Surrogate-model predictions (not simulated directly).

ML-DFT-r2SCAN run on hexagonal RbInPH in P6₃mc finished: mh = 0.9 mₑ
ML-DFT-r2SCAN run on trigonal LiTlZrF₆ in P-31c finished: mh = 1.3 mₑ